Machine-learning estimates, not calculations

| Compound | System | Functional | Binding energy (positive if they attract) (Be_Si(-2) + Cl_C(+1) → Be_Si–Cl_C(-1)) [eV] |
|---|---|---|---|
| 3C-SiC | nearest-neighbour configuration of substitutional Be on the Si site and the Cl-on-C substitution | estimated HSE06 | 3.13 |